Estimates for ideal, clean interfaces

estimated r2SCAN+rVV10 predicts that Im-3m Nb(110) on I4/mmm VNi3(101) has a work of separation of 4.85 J m-2.

estimated r2SCAN+rVV10 predicts that the TaS2(0001) [P63/mmc]/CaO(100) [Fm-3m] interface (remark: this method failed a lab check: work of separation) has a work of separation of 0.57 J m-2.

estimated r2SCAN+rVV10 predicts that the Ru5Si3(110) [Pbam]/TmIn3(110) [Pm-3m] interface has a work of separation of 3.13 J m-2.

estimated r2SCAN+rVV10 predicts that the WC(10-10) [P-6m2]/NbIr3(100) [Pm-3m] interface has a work of separation of 5.67 J m-2.

estimated r2SCAN+rVV10 predicts that the Mg2Ge(111) [Fm-3m]/Ge(110) [Fd-3m] interface has a work of separation of 1.02 J m-2.

estimated r2SCAN+rVV10 gives the NdTe(100) [Fm-3m]/Ta2Te3(20-1) [C2/m] interface a work of separation of 0.75 J m-2.

estimated r2SCAN+rVV10 predicts that the MoO2(010) [P21/c]/Ba2MgWO6(111) [Fm-3m] interface (remark: this method failed a lab check: work of separation) has a work of separation of 1.04 J m-2.

estimated r2SCAN+rVV10 gives Cmcm Fe3Al2Si4(010) on Fm-3m Al(110) a work of separation of 2.59 J m-2.